Surrogate-model predictions

monoclinic ZrO2 (P21/c), S occupying one O site in the first coordination shell of interstitial Li by estimated HSE06 (remark: shallow levels aren't counted) → position of the +1/0 level above the VBM 4.94 eV